Learned estimates of DFT results for materials that may not exist

With ML-r²SCAN, we obtain for Rb₁₀Th₂U₃Ni₁₅S₃₀ (space group P1, No. 1) a hole mass (along c) of 11.5 m_e.
Calculations on NaKMg₂P₂ (space group P4mm, No. 99) with ML-r²SCAN+rVV10 yield a hole mass (along c) of 7.1 m_e.
With ML-r²SCAN, we obtain for Ho₆TaNbO₁₄ (space group Imm2, No. 44) a hole mass (along c) of 5.2 m_e.
With ML-r²SCAN+U, we obtain for MnGeF₄ (space group Pmn2₁, No. 31) a hole mass (along c) of 3.5 m_e.
Calculations on AgFe(SO₄)₂ (space group R3̄, No. 148) with ML-r²SCAN+U yield a hole mass (along c) of 10.6 m_e.
Calculations on Y12Sn4Au4Se7S21 (space group P63) with ML-r²SCAN+rVV10 yield a hole mass (along c) of 1.99 m_e.
Calculations on BaSrAg₂As₂ (space group P3̄m1, No. 164) with ML-r²SCAN+rVV10 yield a hole mass (along c) of 0.98 m_e.
Calculations on MnFe₃Cu₂S₃O₉ (space group P4₂/mnm, No. 136) with ML-r²SCAN yield a hole mass (along c) of 6.4 m_e.